Task: estimate the ML-DFT-r2SCAN result for YGaMoO6 in P-31c (at 300 K).
Answer: isotopically pure lattice thermal conductivity 3.6 W/(m K)

Q: What does ML-DFT-r2SCAN give for Ti4NiLa in P4/mmm?
A: The bulk modulus is 90 GPa.